All values below are estimates from a machine-learned model of what the named method would give, not calculations or measurements. Some random noise has been added.

For the defect-pair binding energy of Se at a site normally held by As next to C on the Ga sublattice in zinc-blende GaAs (remark: all defects neutral), surrogate HSE06 yields 0.6 eV.
For the segregation energy (final minus initial energy as the dopant leaves the semiconductor interior for the best interface site) for Cr at an interstitial site where V3Pt meets Si(111) (remark: an idealized interface), the surrogate r2SCAN value is -2.06 eV.
Based on surrogate HSE06, the pair binding strength (energy by which the neutral pair lies below its separate neutral constituents) for a pair of adjacent defects in SiC (P63mc) comprising the Zr interstitial and an interstitial vanadium atom is estimated at 2.37 eV.
At the surrogate r2SCAN level, the segregation energy (final minus initial energy as the dopant leaves the semiconductor interior for the best interface site) for one Mo atom in an interstitial position where Mo meets Si(110) (remark: an idealized interface) is -3.08 eV.
